# Learned estimates of DFT results for materials that may not exist

Within ML-DFT (r2SCAN), orthorhombic PuU2Ti4Mn2O15(010) [Imm2] is found to have a surface formation energy of 1.1 J/m2.